Estimates for ideal, clean interfaces

Rh(100) (Fm3̄m)/Rb₃AuO(110) (Pm3̄m)
functional: ML-estimated r2SCAN+rVV10
remark: this method failed a lab check: work of separation
separation work: 0.6 J/m^2